# Values estimated by a neural network for possibly hypothetical materials (not simulated directly)

| crystal | symmetry | system | functional | remark | result |
|---|---|---|---|---|---|
| Ba3(VO)2(AsO4)4 | I-42d, tetragonal | - | ML-r2SCAN with spin–orbit coupling | - | conduction spin splitting coefficient α 0.0597 eV Å |
| HgBeGe2Sb4 | I-4, tetragonal | tin-on-antimony substitution (Sn_Sb) | ML-r2SCAN, against HSE06's band edges | - | defect's deepest level, from the nearer band edge 0.104 eV |
| SrCaZnAs2 | Cmc2_1, orthorhombic | copper-on-calcium substitution (Cu_Ca), in the growth regime where the defect forms most readily | ML-r2SCAN with HSE06 band edges | further charges may be stable | formation energy with Fermi level at valence band top (charge 0) 1.44 eV |
| Nb2V3Zr | R-3m | - | ML-r2SCAN meta-GGA | - | reflectance (650 nm) 62.0 % |